Estimated by a model fitted to DFT

{"compound": "P63/mcm Zr5Al3C(10-10) on Pm-3m Ti3AlC(110)", "method": "estimated r2SCAN+rVV10", "W_sep [J/m^2]": 3.5}
{"compound": "Zr(0001)/Al4C3(0001) interface", "method": "estimated r2SCAN+rVV10", "remark": "this method failed a lab check: work of separation", "W_sep [J/m^2]": 3}
{"compound": "TaC(100)/RbSmSe2(0001) interface", "method": "estimated r2SCAN+rVV10", "remark": "this method failed a lab check: work of separation", "W_sep [J/m^2]": 0.3}
{"compound": "Ni3Si(111)/LiCoO2(0001) interface", "method": "estimated r2SCAN+rVV10", "remark": "this method failed a lab check: work of separation", "W_sep [J/m^2]": 0.9}